These calculated values have been blurred a little, so none is exact

corundum (Al$_{2}$O$_{3}$), silicon–vacancy defect pair (Si$_{Al}$–V$_{O}$); approximate hybrid DFT (HSE06) (remark: Si_Al–v_O can rearrange into a lower defect); E$_{b}$ (positive means attraction) for (Si$_{Al}$–V$_{O}$)[+1] formed from Si$_{Al}$[+1] + V$_{O}$[0] 0.58 eV
Si, gold–gallium defect pair (Au$_{Si}$–Ga$_{Si}$); approximate hybrid DFT (HSE06); (-2/-1) defect level above the top of the valence band 0.9 eV
monoclinic HfO2 (P21/c), Sr on Hf's site next to Zr on Hf's site; approximate hybrid DFT (HSE06); E$_{b}$ (positive means attraction) for (Sr$_{Hf}$–Zr$_{Hf}$)[-2] formed from Sr$_{Hf}$[-2] + Zr$_{Hf}$[0] -0.19 eV
ordered Hf$_{0.5}$Zr$_{0.5}$O$_{2}$ (Pc), scandium–tungsten defect pair (Sc$_{Hf}$–W$_{Hf}$), chemically ordered alloy; approximate hybrid DFT (HSE06) (remark: the host may rearrange around Sc_Hf(+1)); E$_{b}$ (positive means attraction) for Fermi level at the host's own trapped hole's level 0.31 eV
4H-CSi, scandium–fluorine defect pair (Sc$_{Si}$–F$_{i}$); approximate hybrid DFT (HSE06); (0/+1) defect level above the top of the valence band 0.79 eV
InP, sulfur–vacancy defect pair (S$_{P}$–V$_{P}$); approximate hybrid DFT (HSE06) (remark: the host may rearrange around S_P–v_P(0)); (0/+2) defect level above the top of the valence band 1.15 eV
zinc-blende Si$_{0.5}$Ge$_{0.5}$ (F-43m), arsenic–antimony defect pair (As$_{Si}$–Sb$_{Si}$), chemically ordered alloy; approximate hybrid DFT (HSE06); E$_{b}$ (positive means attraction) for (As$_{Si}$–Sb$_{Si}$)[+1] formed from As$_{Si}$[+1] + Sb$_{Si}$[+1] + e⁻ -0.17 eV
CdTe (F-43m), As migration by the vacancy mechanism, zinc-blende, on Te's site, paired with a vacancy of Te, charge +1; approximate DFT (r2SCAN); barrier to long-range migration in three dimensions 2.16 eV
MgO, aluminum–vacancy defect pair (Al$_{Mg}$–V$_{O}$); approximate hybrid DFT (HSE06); E$_{b}$ (positive means attraction) for (Al$_{Mg}$–V$_{O}$)[+3] formed from Al$_{Mg}$[+1] + V$_{O}$[+2] -0.66 eV
bixbyite O$_{3}$Sc$_{2}$, vacancy–vacancy defect pair (V$_{O}$–V$_{Sc}$); approximate hybrid DFT (HSE06) (remark: the host may rearrange around v_O–v_Sc(+2)); E$_{b}$ (positive means attraction) for (V$_{O}$–V$_{Sc}$)[+2] formed from V$_{O}$[+2] + V$_{Sc}$[0] 1.24 eV
bulk 2H-Se$_{2}$W (P6$_{3}$/mmc), P$_{i}$ migration, neutral charge state, unpaired electrons: 1; approximate DFT (r2SCAN); 2D migration barrier in the (0 0 1) plane 2.2 eV
monoclinic Ga$_{2}$O$_{3}$, chlorine–germanium defect pair (Cl$_{O}$–Ge$_{Ga}$); approximate hybrid DFT (HSE06); E$_{b}$ (positive means attraction) for E$_{F}$ at the CBM -0.34 eV
AsGa, arsenic–beryllium defect pair (As$_{Ga}$–Be$_{Ga}$); approximate hybrid DFT (HSE06); E$_{b}$ (positive means attraction) for (As$_{Ga}$–Be$_{Ga}$)[-1] formed from As$_{Ga}$[0] + Be$_{Ga}$[-1] -0.14 eV
Nb, diffusion of the Si$_{Nb}$-V$_{Nb}$ complex; approximate DFT (r2SCAN); barrier to long-range migration in three dimensions 0.63 eV
GaN, lithium–silicon defect pair (Li$_{Ga}$–Si$_{Ga}$); approximate hybrid DFT (HSE06); E$_{b}$ (positive means attraction) for neutral pair from neutral constituents 2.96 eV
monoclinic O$_{2}$Zr (P2$_{1}$/c), hafnium–silicon defect pair (Hf$_{Zr}$–Si$_{Zr}$); approximate hybrid DFT (HSE06) (remark: some electrons of Hf_Zr–Si_Zr(-2) may be the host's own); (-2/-1) defect level below the bottom of the conduction band 0.12 eV
wurtzite AlN (P63mc), Y on Al's site next to interstitial H; approximate hybrid DFT (HSE06); (-1/+1) defect level below the bottom of the conduction band 2.47 eV
GaInO$_{4}$Zn (P2/m), fluorine–tin defect pair (F$_{O}$–Sn$_{Ga}$), chemically ordered alloy; approximate hybrid DFT (HSE06); E$_{b}$ (positive means attraction) for E$_{F}$ at the VBM -1.21 eV
ZnSe (F-43m), P migration by the interstitial mechanism, zinc-blende, charge +1; approximate DFT (r2SCAN); barrier to long-range migration in three dimensions 0.83 eV